Estimates for ideal, clean interfaces

According to surrogate r2SCAN+rVV10, a cubic TaN(100)/cubic LaMg2(100) stack has a work of separation of 2.1 J/m2.

According to surrogate r2SCAN+rVV10, a bcc Nb(110)/oP10-CrB4(001) stack has a work of separation of 4.92 J/m2.

According to surrogate r2SCAN+rVV10, a cubic TiN(100)/orthorhombic RuAs2(101) stack (remark: this method failed a lab check: work of separation) has a work of separation of 1.74 J/m2.

At the surrogate r2SCAN+rVV10 level, C2/c Cu6Sn5(110) on Fm-3m Al(111) shows a work of separation of 1.8 J/m2.

According to surrogate r2SCAN+rVV10, Fm-3m YB12(110) on Fd-3m ZrW2(100) has a work of separation of 5.29 J/m2.

According to surrogate r2SCAN+rVV10, a hexagonal Ru2B3(10-11)/face-centered cubic Ag(111) stack has a work of separation of 2.71 J/m2.

At the surrogate r2SCAN+rVV10 level, P42/ncm AuI(001) on R-3m NaLuS2(10-14) shows a work of separation of 0.24 J/m2.

At the surrogate r2SCAN+rVV10 level, a rutile IrO2(100)/cubic HfO2(111) stack (remark: this method failed a lab check: work of separation) shows a work of separation of 2.7 J/m2.